Note: every value here is a machine-learned estimate of the named method's result; none was calculated or measured. Some random noise has been added.

For the Sc(0001)-on-W2C(111) (ζ-Fe2N structure) interface carrying an amount of P equivalent to 0.93 ML (remark: this method has passed no lab check, and failed one on pairs that react), we find the ML-r2SCAN+rVV10 relaxed adhesion energy (work per area to split the interface, minimized over which surface keeps the impurity) to be 3.5 J/m2.
In this work, the defect binding energy (pair and separate parts all uncharged, positive means bound) for Zr on the W sublattice next to Be at a site normally held by W in bulk 2H-WSe2 at the ML-HSE06 level is 0.6 eV.
This section concerns a vacant site bordered by one C and one Ge in substitutional positions in silicon, whose total neutral-cluster binding energy in ML-HSE06 is 0.9 eV.
With the ML-HSE06 functional, the incremental interstitial binding energy for one Ru atom in an interstitial position attached to a vacant site bordered by three Ga in substitutional positions in germanium (remark: all defects neutral) works out to about 3.0 eV.
With exchange and correlation described by ML-r2SCAN, the interface segregation energy for an extra B atom between lattice sites where Eu meets Ge(001) (remark: an idealized interface) is -3.7 eV.
Modelling an interface holding 0.25 ML of O between Nb(110) and fluorite-type CaF2(111) (remark: this method failed a lab check: a work of adhesion's change between two substrates) with ML-r2SCAN+rVV10, one finds that the relaxed adhesion energy (work per area to split the interface, minimized over which surface keeps the impurity) is about 0.8 J/m2.
The ML-r2SCAN prediction for the film-substrate work of separation (including relaxation, with the impurity remaining on the surface where it is more stable) of an overlayer of In(101) on C40-type NbSi2(0001) with 12.6 N atoms per square nanometre at the buried interface (remark: not checked against measurements) is about 0.5 J/m2.
Next is one Pd atom in an interstitial position immediately neighbouring Ru at an interstitial site in Ge (remark: all defects neutral), where ML-HSE06 puts the pair binding energy at 0.9 eV.
Using ML-r2SCAN, we find that the interfacial segregation energy for an extra Na atom between lattice sites where BaGe6 meets Si(001) (remark: an idealized interface) is -1.97 eV.
For a system consisting of the interface between Pd(001) and W-ended W2B(001) (CuAl2 structure) containing C at a coverage of 0.11 ML (remark: this method has passed no lab check, and failed one on pairs that react), the ML-r2SCAN+rVV10 work of separation after relaxation is 5.37 J/m².
Estimated neutral complex binding energy for the As_Si substitutional defect and the Zr interstitial in adjacent positions in the SiGe lattice (ML-HSE06): 0.6 eV.
